The (01-11) surface of TiGe3C4 in P3m1 was studied in ML-DFT-r2SCAN, where its ionization energy equals 5.03 eV.
the TbBO3(011) surface in Pnma was studied in ML-DFT-r2SCAN (remark: 4f levels left out), where its ionization energy equals 5.98 eV.